Read every value below as a machine-learned estimate of what the stated method would give, not as a calculation or measurement. Some random noise has been added.

When In substituting for Ge adjacent to Li substituting for Si in zinc blende SiGe (ordered alloy) is treated with estimated DFT-HSE06, the binding energy of the complex (neutral pair from neutral constituents, positive means attraction) is 1.04 eV.
With estimated DFT-HSE06, the total association energy (energy released when the vacancy and all dopants come together, all species neutral) for the Se2V complex in diamond cubic Si (Fd-3m) is 5.45 eV.
Estimated DFT-HSE06 predicts the interstitial-to-cluster binding energy for an interstitial copper atom held at the Be2V cluster in α-germanium (remark: all defects neutral) to be 2.4 eV.
For a defect pair of interstitial N and interstitial Ru in diamond cubic Si, estimated DFT-HSE06 gives the binding energy E_b (energy released on pairing) for neutral defects as about 1.8 eV.
If you need the interstitial binding energy (relative to the existing neutral cluster and a distant neutral interstitial, positive if bound) for a dopant-vacancy complex of composition Ga2V in diamond cubic Si after capturing an interstitial scandium atom, estimated DFT-HSE06 gives 2.37 eV.
According to estimated DFT-HSE06, the total binding energy (neutral cluster relative to all its separate neutral parts, positive if bound) for the N2SbV complex in diamond cubic Si (Fd-3m) equals about 6.4 eV.
The short answer is that the estimated DFT-HSE06 binding energy (neutral defects, isolated defects minus complex) for the H–Pd complex (H$_{i}$–Pd$_{i}$) in diamond-cubic germanium is 1.0 eV.
The estimated DFT-HSE06 number for the binding energy (positive if they attract) (between neutral defects) of the Na_Ge–Sn_Ge center in Ge is about 0.8 eV.
Property: E<sub>b</sub> (neutral pair from neutral constituents, > 0 is attractive); system: a nearest-neighbor Sn<sub>Si</sub>–Al<sub>i</sub> pair in silicon; estimated DFT-HSE06 value: 0.3 eV.
The estimated DFT-HSE06 result for the binding energy Eb for neutral defects (positive = bound) of a boron–calcium defect pair (BGe–CaGe) in α-Ge is 0.70 eV.
We report the estimated DFT-HSE06 pairing energy for neutral pair from neutral constituents (> 0 is attractive) for tungsten at an interstitial site complexed with a phosphorus-for-silicon substitution in zinc-blende SiGe (F-43m, alloy with ordered site occupancy) as 0.0 eV.
The binding energy (positive if they attract) (between neutral defects) for a complex of an interstitial copper atom and a substitutional fluorine impurity in diamond cubic silicon (Fd-3m), according to estimated DFT-HSE06, is 2.7 eV.
Estimated DFT-HSE06 predicts the binding energy Eb for neutral pair from neutral constituents (> 0 is attractive) for zirconium incorporated on the germanium sublattice neighboring a tungsten interstitial defect in zinc-blende SiGe (ordered arrangement of the alloy atoms) to be 1.2 eV.
The estimated DFT-HSE06 value of the trap binding energy (last interstitial only, all species neutral, positive if trapped) for diamond cubic Si (Fd-3m) containing platinum at an interstitial site attached to a vacancy decorated with one Zn on adjacent substitutional sites is 4.5 eV.
Estimated DFT-HSE06 puts the pair binding energy for neutral defects (> 0 is attractive) for the (Sb<sub>Ge</sub>–Sb<sub>Si</sub>) defect complex in zinc blende SiGe (atomically ordered alloy) at 0.31 eV.
